Output of a DFT surrogate for real and hypothetical materials (not simulated directly).

When ZrNBr [P1] is calculated with ML-r²SCAN+rVV10, the band gap pressure coefficient is -16 meV/GPa.
We ran ML-r²SCAN+U on Mg6OF11 [P1] and found that its band gap pressure coefficient is 12 meV/GPa.
When V3AgBi4C4O20 [Cm] is calculated with ML-r2SCAN, the band gap pressure coefficient is -18 meV/GPa.
When PrOBr [P4/nmm] is calculated with ML-r2SCAN (remark: 4f levels left out), the band gap pressure coefficient is -95 meV/GPa.
We ran ML-r²SCAN+rVV10 on C6H4BrZnNO2 [Cc] and found that its band gap pressure coefficient is -78 meV/GPa.
When Hg3SiSe2F6 [P-3m1] is calculated with ML-r²SCAN+rVV10, the band gap pressure coefficient is 1 meV/GPa.
We ran ML-r²SCAN+U on LiWP2O7 [C2] and found that its band gap pressure coefficient is 20 meV/GPa.
When KAl2SbO6 [C2] is calculated with ML-r2SCAN, the band gap pressure coefficient is 81 meV/GPa.
When Fe5(TeO3)6Br2 [P1] is calculated with ML-r²SCAN+U+rVV10, the band gap pressure coefficient is -9 meV/GPa.
We ran ML-r²SCAN+U on CoLu3O6 (cobalt lutetium oxide) [R3] and found that its band gap pressure coefficient is 5 meV/GPa.
When YScRh2O6 (yttrium scandium rhodium oxide) [R3m] is calculated with ML-r2SCAN, the band gap pressure coefficient is 12 meV/GPa.
When Cs2PbCu(NO2)6 [Fmmm] is calculated with ML-r2SCAN, the band gap pressure coefficient is -52 meV/GPa.
We ran ML-r²SCAN+rVV10 on SrBAlTe4 [P4/nbm] and found that its band gap pressure coefficient is -46 meV/GPa.
We ran ML-r²SCAN+rVV10 on GeS2 [Pa-3] and found that its band gap pressure coefficient is 11 meV/GPa.
When CsRb3CdInCl9 [P1] is calculated with ML-r²SCAN+rVV10, the band gap pressure coefficient is 17 meV/GPa.
We ran ML-r²SCAN+rVV10 on Y2Se2S [Cmc21] and found that its band gap pressure coefficient is -59 meV/GPa.